Estimates for ideal, clean interfaces

- Fd-3m NdMg2(111) on Pm-3m TbHg(100): surrogate r2SCAN+rVV10 work of separation 2.34 J/m²
- Ca3Ti2O7 (100) (Cmc2_1)/C (100) (Fd-3m) interface: surrogate r2SCAN+rVV10 work of separation 1.97 J/m²